Compound, Space group, Method, Density [g/cm³]
CaVSi4O11, Pna21, ML-r²SCAN+U, 2.60
La2S6ScTi, "P21/c, monoclinic", ML-r2SCAN meta-GGA, 4.22
Cu7Hf6O18, "R3, rhombohedral", ML-r2SCAN meta-GGA, 8.31
Ga2LiMg2PTe4, "P21, monoclinic", ML-r2SCAN meta-GGA, 4.22
CuHgSe2, "P63/mmc, hexagonal", ML-r²SCAN+rVV10, 7.60
AlPt2Sn8, "P-1, triclinic", ML-r2SCAN meta-GGA, 8.32
C12H14Br2O10Os, "Cm, monoclinic", ML-r²SCAN+rVV10, 2.57
CaCu5, "Immm, orthorhombic", ML-r2SCAN meta-GGA, 6.67